Rough figures, taken from calculations and perturbed at random.

For the S-Ga pair (S_O–Ga_i) in β-gallium(III) oxide (remark: S_O–Ga_i(+3) may not be converged), approximate DFT-r2SCAN gives the metastable trap level Et − Ev (+3/+2) as about 3.15 eV.
Applied to As in place of N at the interface of AlN on GaN(0001) (2.85×10¹⁴ per cm²), approximate DFT-r2SCAN gives the impurity segregation energy (interface minus bulk GaN) as about 0.0 eV.
Going by approximate r2SCAN (VASP, relaxed, k points: 3), the electron Schottky barrier shift ΔφBn for substitutional C on Ge site 5 of plane 2, with 3 Ge and 1 Si nearest neighbors, in wide sample 9 of an amorphous Ti0.50(Si,Ge)0.50 contact to Si0.5Ge0.5 should be -0.06 eV.
Density functional theory with approximate DFT-HSE06 puts the trap level Et − Ev (+1/0) for the Ca-H pair (Ca_Y–H_i) in C-type yttria at about 0.14 eV.
If you need the interface segregation energy E_seg with respect to bulk Ge for substitutional Sb on Ge or Si sites at the Ge/Si0.25Ge0.75(001) interface (0.79×10¹⁴ per cm²) (remark: the alloy is an ordered stand-in), approximate DFT-r2SCAN gives 0.04 eV.
The entry for the Bi-F pair (Bi_Ge–F_i) in Ge (germanium) records the approximate DFT-HSE06 binding energy Eb for (Bi_Ge–F_i)^0 from Bi_Ge^+1 + F_i^-1 (energy cost of separating the pair) as about 1.03 eV.
Checked the approximate DFT-HSE06 site energy when replacing gallium in the interior of GaAs, with the main interface site taken as zero for germanium sitting on aluminum or gallium sites where the AlAs layer meets the underlying GaAs(001) (1.56×10¹⁴ per cm²) and got about 0.0 eV.
Approximate DFT-r2SCAN | S migration by the interstitial mechanism in SiC (F-43m, 3C, charge +2) | energy barrier for three-dimensional migration | about 2.49 eV
The predicted ideal work of separation (unrelaxed) for a Sn(101) contact to α-In2Se3 monolayer (tetrahedral In down), using approximate r2SCAN+rVV10, is about 0.32 J/m2.
